Machine-learning estimates for possibly hypothetical materials (not first-principles results).

Calculations on BaLaIn3W2O13 (P6_3) with ML-r2SCAN (remark: without LO-TO splitting) yield a highest-frequency Γ mode without LO–TO splitting of 851 cm-1.
With ML-HSE06, we obtain for LiIn2GaSb2Te2 (P1) a predicted energy band gap of 1.25 eV.
With ML-r2SCAN, we obtain for a RuRh4V2Al(001) slab (P4/mmm) a surface energy γ of 2.54 J m-2.
Calculations on SnSe monolayer on a HfTe2 electrode with ML-r2SCAN+rVV10 with HSE06 band edges (remark: this method failed a lab check) yield an n-type barrier height of 1.44 eV.
Calculations on CuPd(110) deposited on Li2O(111) with ML-r2SCAN+rVV10 with HSE06 band edges yield an n-type barrier height of 4.92 eV.
With ML-r2SCAN+rVV10 with HSE06 band edges, we obtain for C2/c ZnSiO3(100) on P-4m2 InGaAs2(100) [zincblende (110)] a valence band step from InGaAs2 to ZnSiO3 of -2.91 eV.
Calculations on a K2PrZr(PO4)3(201) slab (P2_13) (from the bulk band edges) with ML-r2SCAN (remark: 4f levels left out) yield an ionization potential of 7.14 eV.
With ML-HSE06, we obtain for K5Nd4Si4O16F (I-4) an electronic dielectric constant of 2.95.
With ML-r2SCAN, we obtain for Cs3DyF7 (Cm) a mh* of 11.5 mₑ.
Calculations on InCuAgPtSeS3 (P-1) with ML-GW (G0W0@r2SCAN) yield a predicted energy band gap of 0.66 eV.
With ML-r2SCAN, we obtain for a GeB2O5(100) slab (Amm2) a surface energy γ of 0.44 J m-2.
With ML-r2SCAN, we obtain for ordered Hf3Si0.75Ge0.25C2 (I-4m2) a ħω_p of 3.02 eV.
With ML-r2SCAN, we obtain for TiNb2S4 (C2/m) a bulk elastic modulus of 102 GPa.
With ML-r2SCAN, we obtain for Ti4WSi5As5 (P4/n) a shear elastic modulus of 105 GPa.
Calculations on C12H16N4NiO4S (C2/c) with ML-r2SCAN+rVV10 yield a me* of 10.3 mₑ.
Calculations on CoMg3S (Cm) with ML-PBEsol yield a bulk elastic modulus of 55 GPa.
Calculations on Hf3Ge2/4H-SiC(0001) with ML-r2SCAN with HSE06 band edges (remark: this method failed a lab check) yield an n-type barrier height of 0.95 eV.
Calculations on Zn(0001) deposited on RhSi(001) with ML-r2SCAN+rVV10 (remark: this method failed a lab check) yield an ideal work of separation of 1.77 J m-2.
Calculations on RuMg2Ga3 (P4/mmm) with ML-r2SCAN yield a shear elastic modulus of 41.6 GPa.
Calculations on a RbRa2Li4As3(101) slab (P1) (from the bulk band edges) with ML-r2SCAN yield an ionization potential of 2.55 eV.
Calculations on Zn3In2ReAs4N2 (P2/m) with ML-r2SCAN yield a formation enthalpy of -0.11 eV/atom.
With ML-r2SCAN with HSE06 band edges, we obtain for Sr on Li's site in LiSr3NbO6 (R-3c) (remark: further charges may be stable) a trap level Et − Ev (+1/0) of 4.21 eV.
With ML-r2SCAN with HSE06's shift, we obtain for 41.2ZrO2·41.2HfO2·12.4La2O3·5.3Ta2O5 glass (remark: a learned potential made the glass; this method failed a lab check) a predicted Tauc gap energy ET of 5.15 eV.
With ML-r2SCAN, we obtain for the interchange of one Ge atom and one Hf atom in ordered HfSn0.5Ge0.5As (R3m) (charge: 0) an antisite pair formation energy (nearby sites) of 3.07 eV.
Calculations on amorphous SiO2/HfO2 with an oxide layer of 75% Ag and 25% Ac with ML-r2SCAN (remark: a learned potential made the glass; this method failed a lab check; the HfO2 is largely crystalline) yield a Vth change of -0.919 V.
With ML-r2SCAN, we obtain for Ti6VZn3Ga6Pd12 (R-3) a bulk elastic modulus of 157 GPa.
With ML-HSE06, we obtain for Mg2In3MnS8 (R-3m) a predicted energy band gap of 0.00 eV.
Calculations on amorphous Si67Ga33 oxide with ML-r2SCAN+rVV10 (remark: a learned potential made the glass) yield a mass density ρm of 2.87 g/cm3.
With ML-r2SCAN+rVV10, we obtain for Mg6BiBr10 (P-1) a bulk elastic modulus of 23.1 GPa.
Calculations on the H interstitial (H_i) in InAl2Sb3 (Cmc2_1) with an ML model of the study of a defect (r2SCAN+rVV10, against HSE06's band edges) (remark: further charges may be stable) yield a mid-gap defect formation energy in the most favourable chemical-potential limit of 1.54 eV.
With ML-HSE06, we obtain for substitutional Nb on the Zr site (Nb_Zr) in ZrSe2 (P-3m1) (remark: further charges may be stable) a trap level Et − Ev (0/-1) of 0.81 eV.
Calculations on MoS2 monolayer on a Co(0001) electrode with ML-r2SCAN+rVV10 with HSE06 band edges (remark: this method failed a lab check) yield an n-type barrier height of 0.68 eV.